Values estimated by a neural network for materials that may not exist (not calculations)

ML-r2SCAN and r2SCAN+rVV10 predicts that MgTa2F12 (P-1, #2) has a total (electronic + ionic) dielectric constant of 5.11.